Predictions of a model fitted to DFT for materials that may not exist.

Task: estimate the ML-r2SCAN+rVV10 result for a (010)-oriented BiGaSe3 surface (space group Cmc21, No. 36).
Answer: IP 6.07 eV

Q: What does ML-r²SCAN give for the (100) surface of K2YSc3O8 (space group Pmm2)?
A: The IP is 3.15 eV.

Q: What does ML-r2SCAN+rVV10 give for the (001) surface of CsRbGdScO4 (space group P2/m)?
A: The IP is 1.54 eV.

Q: What does ML-r2SCAN+rVV10 give for a (110)-oriented OP2Se2 surface (space group P-1, No. 2)?
A: The IP is 5.86 eV.

Task: estimate the ML-r²SCAN result for the (10-10) face of AlCaF6Li (LiCAF).
Answer: IP 8.99 eV

Q: What does ML-r2SCAN+U give for the (10-10) surface of MnGa2O4 (space group R-3)?
A: The IP is 5.67 eV.

Q: What does ML-r²SCAN give for a (001)-oriented Ga3Li2O14Ta3 surface (space group Pna21, No. 33)?
A: The IP is 6.54 eV.

Task: estimate the ML-r²SCAN result for a (110)-oriented As8Cs2ScSr8Y surface (space group C2/c, No. 15).
Answer: IP 2.74 eV